Crystal & Space group & Case & Theory & Remark & Result \\
\hline
amorphous Si60Al27Zr13 oxide & - & - & ML-r2SCAN+rVV10 & a learned potential made the glass & mass density ρm 2.76 g/cm^3 \\
Na4Mn5O12 & C2 & (102) surface, from the bulk band edges & ML-r²SCAN & - & valence band maximum below the vacuum level 5.60 eV \\
Sc6Ti8Al8Ag3Ru10 & P4/mbm & - & ML-r²SCAN & - & estimated E_gap 0.00 eV \\
BaCu2O2 & I41/amd & - & ML-r²SCAN & without LO-TO splitting & highest-frequency Γ mode without LO–TO splitting 596 1/cm \\
GaAs0.0625Sb0.9375/In0.0625Ga0.9375As0.4375Sb0.5625 on InP(001) & - & - & ML-HSE06 + SOC & this method failed a lab check & valence band offset of GaAs0.0625Sb0.9375 with respect to In0.0625Ga0.9375As0.4375Sb0.5625 0.32 eV \\
YSiP2F & Pca21 & temperature: 300 & ML-r²SCAN & - & κL (avg., isotopically pure, 300 K, r2SCAN-BTE) 5.3 W/m·K \\
Nb3BrIF6 & P3m1 & - & ML-r2SCAN+rVV10 & - & estimated E_gap 0.69 eV \\
P-3m1 Ge2Sb2Te5(0001) deposited on Pbca HfO2(010) & - & - & ML-r2SCAN+rVV10 with HSE06 band edges & - & valence band offset of Ge2Sb2Te5 with respect to HfO2 3.52 eV \\
RaCu2ThS4 & C2/m & Cu and Ra on each other's sites, charge: 0 & ML-r²SCAN & - & energy cost of swapping two nearby atoms 2.98 eV \\
amorphous La2O3-HfO2 (molar ratio 51.5:48.5) & - & - & ML-r2SCAN with HSE06's shift & a learned potential made the glass; this method failed a lab check & estimated Tauc-plot optical bandgap 5.23 eV \\
CrWO3 & R-3 & at 300 kelvin & ML-r2SCAN+U & - & kL (no isotope scattering) 26.7 W/m·K \\
Mn3P8S6Cl3 & Pnma & - & ML-r²SCAN & - & CBM effective mass 4.6 m_0 \\
Mo-doped Ru at 850 K & - & - & ML-r²SCAN & - & Gibbs energy of GB segregation -0.15 eV \\
TiCrMoC2N2H2 & P3m1 & - & ML-r2SCAN+rVV10 & - & bulk modulus B 138 GPa \\
Ag3ScCl6 & R-3 & - & ML-r2SCAN+rVV10 & - & heat of formation -1.39 eV/atom \\
Y-doped Ti at 900 K & - & - & ML-r²SCAN & - & Gibbs energy of GB segregation -0.25 eV \\